Estimates for ideal, clean interfaces

1. B2 VTc (111) with a bcc sodium (110) overlayer: surrogate r2SCAN+rVV10 interface separation energy 1.4 J m-2
2. hexagonal palladium silicide (10$\bar{1}$0) with a hexagonal Pt$_2$Ge (10$\bar{1}$0) overlayer: surrogate r2SCAN+rVV10 interface separation energy 4 J m-2
3. hexagonal rhenium (10$\bar{1}$0) with a WC-type zirconium monotelluride (10$\bar{1}$0) overlayer: surrogate r2SCAN+rVV10 interface separation energy 2 J m-2
4. tetragonal Ba$_2$ZrO$_4$ (001) with a L21 Co$_2$MnSn (100) overlayer: surrogate r2SCAN+rVV10 (remark: this method failed a lab check: work of separation) interface separation energy 1.5 J m-2
5. trigonal calcium iodide (0001) with an AlB2-type yttrium disilicide (11$\bar{2}$0) overlayer: surrogate r2SCAN+rVV10 (remark: this method failed a lab check: work of separation) interface separation energy 0.3 J m-2
6. I4/mmm Na2HgO2(110) on F-43m HoAuSn(110): surrogate r2SCAN+rVV10 interface separation energy 1.4 J m-2
7. Pm-3m FeNi3(111) on Fm-3m YSb(100): surrogate r2SCAN+rVV10 interface separation energy 2.5 J m-2
8. tetragonal cadmium germanium arsenide (110) with a hexagonal SrPd$_5$ (11$\bar{2}$1) overlayer: surrogate r2SCAN+rVV10 (remark: this method failed a lab check: work of separation) interface separation energy 2.2 J m-2
9. tetragonal trinickel phosphide (110) with a fluorite-type PtIn$_2$ (110) overlayer: surrogate r2SCAN+rVV10 interface separation energy 2.1 J m-2
10. tetragonal copper zinc germanium sulfide (001) with a hexagonal Nb$_3$Te$_4$ (10$\bar{1}$0) overlayer: surrogate r2SCAN+rVV10 (remark: this method failed a lab check: work of separation) interface separation energy 0.9 J m-2
11. CuPd(110) on Ni2Si(210) (Co2Si structure): surrogate r2SCAN+rVV10 (remark: this method has passed no lab check, and failed one on pairs that react) work of interfacial separation per unit area 3.8 J m-2
12. cubic VH2(110)/orthorhombic Ag2BaSnSe4(001) interface: surrogate r2SCAN+rVV10 (remark: this method failed a lab check: work of separation) interface separation energy 1.2 J m-2